These calculated values have been blurred a little, so none is exact.

Next is In substituting for Si in plane 2 (site 1, 4 Si neighbors) at the a-Ti$_{0.50}$Si$_{0.50}$/Si interface, sample 1, where approximate r2SCAN (VASP, relaxed, spin orbit: False) puts the segregation energy with respect to a bulk site at about -0.86 eV.
Here the VBO (WSeTe relative to PtSSe) for monolayer PtSSe stacked on monolayer WSeTe (remark: this method failed a lab check: barrier for holes) is given by approximate r2SCAN+rVV10 with HSE06 band edges as about 0.84 eV.
We consider F as an interstitial at the interface of Si0.5Ge0.5 on Si(110) (1.19×10¹⁴ per cm²) (remark: the alloy is an ordered stand-in), for which the approximate r2SCAN partition energy ΔE$_{part}$ (Si$_{0.5}$Ge$_{0.5}$ − Si) is about -0.14 eV.
For iron interstitial migration in O4 Si1 Zr1 (I4$_{1}$/amd, tetragonal, zircon-type, charge state +3, unpaired electrons: 5), the migration energy along [0 0 1] at the approximate HSE06 level of theory is about 0.75 eV.
For the activation barrier for 3D migration (upper bound) of ruthenium interstitial migration in Hf1 O2 (P2$_{1}$/c, monoclinic, monoclinic, charge state +1, unpaired electrons: 1), approximate r2SCAN yields about 3.7 eV.
Using approximate r2SCAN (VASP, relaxed), we find that the segregation energy with respect to a bulk site for the amorphous Ti$_{0.50}$(Si,Ge)0.50 contact to Si$_{0.5}$Ge$_{0.5}$ with Ga substituted for Ge at film site 24 (neighbours: 7 Ti, wide sample 6) is -0.25 eV.
For Co migration by the interstitial mechanism in ZnS (F-43m, zinc-blende, charge +2, unpaired electrons: 3), the E$_{mig}$ for 3D diffusion at the approximate HSE06 level of theory is 0.71 eV.
System: tantalum containing dissolved ruthenium at 700 kelvin; functional: approximate r2SCAN; free energy of grain boundary segregation: about -0.20 eV.
Going by approximate HSE06, the (0/-1) defect level below the bottom of the conduction band for Zr$_\text{Al}$ in α-Al$_{2}$O$_{3}$ (R-3c, rhombohedral) should be 0.8 eV.
Approximate r2SCAN puts the activation barrier for 3D migration (upper bound) for the titanium–vacancy pair moving on the gallium sublattice in Ga2 O3 (C2/m, monoclinic, β-phase, charge state -2) at about 3.84 eV.
Based on approximate r2SCAN, the energy change on moving the impurity from bulk germanium to the interface for Be in place of Ge or Si at the interface of Si0.5Ge0.5 on Ge(001) (1.55×10¹⁴ per cm²) (remark: the alloy is an ordered stand-in) is estimated at about 0.0 eV.
We report the approximate r2SCAN (Ansatz, on VASP's structure) segregation energy with respect to a bulk site for Si-site Ga at the junction of amorphous Ni$_{0.50}$(Si,Ge)0.50 with Si$_{0.5}$Ge$_{0.5}$ (sample no. 1, layer 3, site no. 1, local environment: 2 Ge, 2 Si) as about -0.21 eV.
Q: What is the approximate HSE06 pairing energy for neutral defects (positive means attraction) for a nearest-neighbor Cl$_\text{O}$–Zr$_\text{Al}$ pair in sapphire (Al$_{2}$O$_{3}$)? A: about 2.2 eV.
Q: What is the approximate r2SCAN E(dopant in In$_{0.5}$Al$_{0.5}$P) − E(dopant in In$_{0.5}$Ga$_{0.5}$P) for H as an interstitial at the interface of In0.5Al0.5P on In0.5Ga0.5P(001) (1.55×10¹⁴ per cm²)? A: 0.17 eV.
For a nearest-neighbor Nb$_\text{Hf}$–S$_\text{O}$ pair in m-HfO$_{2}$ (remark: Nb_Hf–S_O(+7) may not be converged; a level of Nb_Hf–S_O may be missing), the metastable (+7/+6) defect level below the bottom of the conduction band expected from approximate HSE06 is 4.38 eV.
